Properties predicted by machine learning for possibly hypothetical materials (not simulated directly):

ML-r2SCAN+rVV10 gives cubic platinum diphosphide (110) grown on hexagonal sodium phosphide (0001) (remark: this method failed a lab check) a work of separation of 1.0 J/m².